| Compound | Space group | Functional | Hole mass [m_e] |
|---|---|---|---|
| KNaCa2Mn2Cl10 | P1, no. 1 | ML-r2SCAN+U+rVV10 | 12.7 |